Machine-learned estimates follow: all values approximate what the named method would give, and none is a calculation or measurement. Some random noise has been added.

If ML-estimated HSE06 is used for the first-neighbour pair formed by an added Li atom on top of the layer and Br on the S sublattice in monolayer MoS2 (remark: all defects neutral), the resulting defect-pair binding energy is 0.78 eV.
For reference, the ML-estimated HSE06 pair stabilization energy (energy saved by combining two neutral defects into a neutral complex) for BN (P63/mmc) with a single B interstitial sitting right next to Se at a site normally held by N is 2.64 eV.
ML-estimated HSE06 | the Si_Sb substitutional defect and interstitial Ag on neighbouring sites in zinc-blende GaSb | pair binding energy (energy of the isolated neutral defects minus that of the neutral pair) | 0.7 eV
The table lists the ML-estimated HSE06 binding energy (cost of moving the two defects far apart, all species neutral) for S occupying one N site next to the Co_B substitutional defect in bulk hexagonal BN as 3.2 eV.
Applied to the nearest-neighbour pair of In on the Ti sublattice and a vacancy left by a missing O atom in tetragonal SrTiO3 (remark: all defects neutral), ML-estimated HSE06 gives the defect-defect binding energy as 3.1 eV.
Next is the Ta-on-La substitution immediately neighbouring the Sc-on-La substitution in rhombohedral LaAlO3, where ML-estimated HSE06 puts the binding energy (drop in energy from two distant neutral defects to one neutral pair) at 0.9 eV.
In the ML-estimated HSE06 description of the Ge-on-W substitution immediately neighbouring Ca at a site normally held by W in bulk 2H-WSe2, the pair dissociation energy (energy needed to split the neutral pair into isolated neutral defects) is 0.7 eV.
